Estimated by a model fitted to DFT

Migration of the As interstitial in bulk 2H-WS$_{2}$ (q = +3) was studied in ML-predicted r2SCAN, where its migration barrier equals 1.29 eV.
Within estimated HSE06, Ge on Zr's site next to Si on Zr's site in monoclinic ZrO2 (space group P21/c) (remark: shallow levels aren't counted) is found to have a trap depth E$_{c}$ − E$_{t}$ (2+/+) of 4.86 eV.
K on Si's site next to interstitial Li in α-quartz SiO2 (space group P3221) was studied in ML-predicted HSE06, where its pairing energy (neutral pair from neutral constituents, > 0 is attractive) equals 7.85 eV.
Migration of the Mo interstitial in AlN (q = +3) was studied in ML-HSE06, where its migration barrier equals 2.26 eV.